Output of a DFT surrogate (not simulated directly):

| formula | theory | n-type SBH [eV] |
|---|---|---|
| Pt3Sn(111)/ZrSiO4(100) stack | ML-r2SCAN+rVV10 with HSE06 band edges | 2.51 |
| In(101)/HfGeO4(112) stack | ML-r2SCAN+rVV10 with HSE06 band edges | 2.71 |
| Al3Sc(111) on InTaO4(010) (wolframite structure) | ML-r2SCAN+rVV10 with HSE06 band edges | 1.17 |
| Pt(111)/CaF2(111) stack | ML-r2SCAN+rVV10 with HSE06 band edges | 5.01 |
| Tl(0001)/Sc2Si2O7(110) stack | ML-r2SCAN+rVV10 with HSE06 band edges | 1.53 |
| CuAu(101)/diamond-structured C(001) stack | ML-r2SCAN+rVV10 with HSE06 band edges | 4.48 |
| Pt3Sn(111)/BaWO4(101) stack | ML-r2SCAN+rVV10 with HSE06 band edges | 3.13 |
| Re(0001)/BaO(110) stack | ML-r2SCAN+rVV10 with HSE06 band edges | 0.32 |
| Au(111)/BaO(110) stack | ML-r2SCAN+rVV10 with HSE06 band edges | 1.78 |
| Sb(0001)/NaF(110) stack | ML-r2SCAN+rVV10 with HSE06 band edges | 4.53 |
| RuAl(110) on La-ended La2SiO5(010) (X1 oxyorthosilicate structure) | ML-r2SCAN+rVV10 with HSE06 band edges | 2.38 |
| Re(0001)/Sr2TiO4(001) stack | ML-r2SCAN+rVV10 with HSE06 band edges | 0.31 |
| La(001)/BaO-ended BaZrO3(001) stack | ML-r2SCAN+rVV10 with HSE06 band edges | 0.28 |
| Ni(001) on Nb2O5(111) (B-type pentoxide structure) | ML-r2SCAN+rVV10 with HSE06 band edges | 0.56 |
| W(110)/baddeleyite-structured ZrO2(111) stack | ML-r2SCAN+rVV10 with HSE06 band edges | 1.30 |
| V(110)/Bi2O3(010) stack | ML-r2SCAN+rVV10 with HSE06 band edges | 0.94 |
| Ta(110)/NaF(001) stack | ML-r2SCAN+rVV10 with HSE06 band edges | 2.31 |
| Ta(110)/β-gallia-structured Ga2O3(100) stack | ML-r2SCAN+rVV10 with HSE06 band edges | 0.18 |
| Ti(0001)/Ta2O5(110) stack | ML-r2SCAN+rVV10 with HSE06 band edges | 0.58 |
| Hf(0001)/SrO-ended SrTiO3(001) stack | ML-r2SCAN+rVV10 with HSE06 band edges | 0.00 |
| Cr(110) on SnO2(101) (rutile structure) | ML-r2SCAN+rVV10 with HSE06 band edges | -0.37 |
| Y(0001) on Ta2O5(111) (B-type pentoxide structure) | ML-r2SCAN+rVV10 with HSE06 band edges | 0.54 |
| Sr(111)/ZnO(10−10) stack | ML-r2SCAN+rVV10 with HSE06 band edges | -0.45 |
| CuAu(101) on MgF2(101) (rutile structure) | ML-r2SCAN+rVV10 with HSE06 band edges | 3.60 |